Estimates from a network trained on simulations for possibly hypothetical materials (not simulated directly)

Crystal  Symmetry  Case  Theory  Remark  Transition level above valence band (+1/0) [eV]
MgSiN2  Pna21, orthorhombic  Tm(Mg)  ML-r²SCAN with HSE06 band edges  further charges may be stable; 4f levels left out  4.89
BeS  P42/mmc  interstitial S  ML-r²SCAN with HSE06 band edges  further charges may be stable  0.72
AcMgAlSe4  Imma, orthorhombic  Vac(Se)  ML-r²SCAN+rVV10 with HSE06 band edges  further charges may be stable  1.37
Ba2Bi2O7  Imma, orthorhombic  H(i)  ML-r²SCAN with HSE06 band edges  further charges may be stable  1.41